Estimated by a model fitted to DFT

We ran ML-r2SCAN+rVV10 on P4/mmm CuAu(110) deposited on P6₃/mmc RhTe(10-11) and found that its work of separation W_sep is 1.97 J/m2.
We ran ML-r2SCAN+rVV10 on Pm-3n Cr₃Si(100) deposited on Cmcm ScSi(111) and found that its work of separation W_sep is 3.37 J/m2.